# Output of a DFT surrogate for real and hypothetical materials (not calculations)

Ga5Al6Ti [Immm] by ML-r²SCAN => cohesive energy with spin-orbit coupling 3.39 eV/atom
B10H8Br2LiI2N2 [P-1] by ML-r2SCAN+rVV10 => cohesive energy with spin-orbit coupling 4.41 eV/atom
Au4CdMgCl16 [P21] by ML-r²SCAN => cohesive energy with spin-orbit coupling 2.49 eV/atom
Zr2ON2 [Pnma] by ML-r²SCAN => cohesive energy with spin-orbit coupling 7.02 eV/atom
SrPtF6 [R-3] by ML-r²SCAN => cohesive energy with spin-orbit coupling 4.15 eV/atom
Tl2Pt7O18 [P-1] by ML-r²SCAN => cohesive energy with spin-orbit coupling 3.96 eV/atom
BiAs2S4 [P1] by ML-r2SCAN+rVV10 => cohesive energy with spin-orbit coupling 3.04 eV/atom
SbZn3 [Pmm2] by ML-r²SCAN => cohesive energy with spin-orbit coupling 1.73 eV/atom
Mn3WV2 [P4/mmm] by ML-r²SCAN => cohesive energy with spin-orbit coupling 4.48 eV/atom
Bi3Cu [P21/c] by ML-r2SCAN+rVV10 => cohesive energy with spin-orbit coupling 2.38 eV/atom
BiRbLi2Cl6 [C2] by ML-r2SCAN+rVV10 => cohesive energy with spin-orbit coupling 3.10 eV/atom
Te2MoS6O3 [Fdd2] by ML-r²SCAN => cohesive energy with spin-orbit coupling 3.54 eV/atom
CaRb2P4O12 [I-4] by ML-r²SCAN => cohesive energy with spin-orbit coupling 5.30 eV/atom
Fe3Al4Ca6Si3Ge2 [Imm2] by ML-r²SCAN => cohesive energy with spin-orbit coupling 3.90 eV/atom
Pd3Ba8As [R-3m] by ML-r2SCAN+rVV10 => cohesive energy with spin-orbit coupling 3.41 eV/atom
Ir2ScY [Fm-3m] by ML-r²SCAN => cohesive energy with spin-orbit coupling 6.14 eV/atom
MgTe4 [Pmna] by ML-r2SCAN+rVV10 => cohesive energy with spin-orbit coupling 2.47 eV/atom
WGaScO6 [C2/c] by ML-r²SCAN => cohesive energy with spin-orbit coupling 6.16 eV/atom
Sn4CuPd3Y2 [P-4m2] by ML-r²SCAN => cohesive energy with spin-orbit coupling 4.31 eV/atom
AgYbSi [P-62m] by ML-r²SCAN => cohesive energy with spin-orbit coupling 3.74 eV/atom
PdAg2SeO6 [P21/c] by ML-r²SCAN => cohesive energy with spin-orbit coupling 3.37 eV/atom
CuNi2Sc4 [R-3m] by ML-r²SCAN => cohesive energy with spin-orbit coupling 4.45 eV/atom
AuLa5Se4 [C2/m] by ML-r2SCAN+rVV10 => cohesive energy with spin-orbit coupling 5.49 eV/atom
Cs3KIn2Cl10 [R-3] by ML-r2SCAN+rVV10 => cohesive energy with spin-orbit coupling 3.28 eV/atom
CoZr3Ge3 [Pmmm] by ML-r²SCAN => cohesive energy with spin-orbit coupling 5.44 eV/atom
SnBiBPbS6 [C2/m] by ML-r²SCAN => cohesive energy with spin-orbit coupling 3.46 eV/atom
Pt3Ni8Ge [Cm] by ML-r²SCAN => cohesive energy with spin-orbit coupling 4.73 eV/atom
Ba5P2OS [Cmc21] by ML-r2SCAN+rVV10 => cohesive energy with spin-orbit coupling 4.56 eV/atom
Pt12Pd3V [P4/mmm] by ML-r²SCAN => cohesive energy with spin-orbit coupling 5.11 eV/atom
Sn3PdBe2 [Fmmm] by ML-r²SCAN => cohesive energy with spin-orbit coupling 3.44 eV/atom
IrMoCaO6 [P-31c] by ML-r²SCAN => cohesive energy with spin-orbit coupling 5.42 eV/atom
SnCuNiBa [F-43m] by ML-r²SCAN => cohesive energy with spin-orbit coupling 3.62 eV/atom